{"compound": "Gd2Hf2O7", "space_group": "Cmmm", "method": "ML-r2SCAN and HSE06", "high-frequency dielectric constant": 3.9}
{"compound": "tetragonal Zr₂SiAsSe₂", "space_group": "P-4m2, No. 115", "method": "ML-r2SCAN+rVV10", "bulk modulus [GPa]": 103}
{"compound": "Zr2TcRu", "space_group": "Fm-3m", "method": "ML-r²SCAN", "bulk modulus [GPa]": 191}
{"compound": "triclinic Sr₉Ba₃Si₄Ge₂", "space_group": "P-1, No. 2", "system": "at a temperature of 300 K", "method": "ML-r²SCAN", "isotopically pure lattice thermal conductivity [W/m-K]": 0.7}
{"compound": "tetragonal IrRh₁₅As₈", "space_group": "P-42m, No. 111", "method": "ML-r²SCAN", "unscreened plasma frequency [eV]": 3.2}
{"compound": "orthorhombic GaMnFe₂", "space_group": "Amm2, No. 38", "system": "Va_Mn migration, path: the easiest", "method": "ML-r2SCAN on a learned potential's paths", "migration barrier [eV]": 0.9}
{"compound": "monoclinic Pt₃CsO₆", "space_group": "C2/m, No. 12", "method": "ML-r²SCAN", "bulk modulus [GPa]": 56}
{"compound": "(110) cubic Mn₃Li₃O₈ surface", "space_group": "P4₃32, No. 212", "system": "from the bulk band edges", "method": "ML-r²SCAN", "valence band maximum below the vacuum level [eV]": 6.4}
{"compound": "KₓAg₁₋ₓNbO₃ (x = 0.5)/CaZrO₃ heterojunction on a (001) SrTiO₃ substrate", "method": "an ML model of a dielectric-dependent hybrid + spin-orbit coupling", "remark": "this method failed a lab check", "valence band offset of K₀.₅Ag₀.₅NbO₃ with respect to CaZrO₃ [eV]": 0.8}
{"compound": "AcFeHf2", "space_group": "R-3m", "method": "ML-GGA-PBEsol", "shear modulus μ [GPa]": 30}
{"compound": "(0001) hexagonal ordered Ge₀.₅Sn₁.₅S₃ surface", "space_group": "P6₃/mcm, No. 193", "method": "ML-r²SCAN", "work function [eV]": 5.2}
{"compound": "Zn7Cd8PdPb8F48", "space_group": "P-31c", "method": "ML-r²SCAN", "estimated band-gap energy [eV]": 2.2}
{"compound": "Co2TaGe", "space_group": "P63/mmc", "system": "(0001) surface", "method": "ML-r²SCAN", "γ_surf [J/m²]": 2.4}
{"compound": "monoclinic MnBa₅S₆", "space_group": "C2/m, No. 12", "method": "ML-HSE", "estimated band-gap energy [eV]": 2.8}
{"compound": "HfW₂–InAlAs₂(001) interface", "method": "ML-r²SCAN", "interface energy [J/m²]": 0.6}
{"compound": "(102) tetragonal BC₂P surface", "space_group": "I-42d, No. 122", "system": "from the bulk band edges", "method": "ML-r²SCAN", "valence band maximum below the vacuum level [eV]": 6.1}